According to ML-r²SCAN, CsCaS in P4/nmm has an estimated VBM–CBM gap of 0.0 eV. According to ML-r2SCAN+D3, a-Ge31S16Sb9Se39Si5 (remark: a learned potential made the glass) has a ΔEf of -0.2 eV per atom. According to ML-r²SCAN, Hf3Nb2SnB8 in #187 has a ρ(300 K) of 12 μΩ cm. At the ML-HSE06 level, YPtAsO6 in P-31c shows a ΔHf of -1.8 eV per atom. At the ML-r²SCAN level, Cs2HAsO4·2H2O in #14 shows a ΔHf of -1.4 eV per atom. According to ML-r²SCAN, Ba2HoBiO6 in #225 has a static dielectric constant ε0 of 26. According to ML-r²SCAN, YCu3O6 in #157 (remark: without LO-TO splitting) has a highest Γ-point phonon frequency of 675 cm⁻¹. According to ML-r²SCAN, Ba2Ta6O15(TeO3)2 in #12 has an electron band mass of 1.2 m0.